Machine-learning estimates for real and hypothetical materials:

| Crystal | Space group | Functional | ε<sub>2</sub>^inter(2 eV) |
|---|---|---|---|
| Ba<sub>2</sub>Zn<sub>9</sub>Ag<sub>3</sub>Au<sub>10</sub> | P4/nmm, no. 129 | ML-DFT-r2SCAN | 14.6 |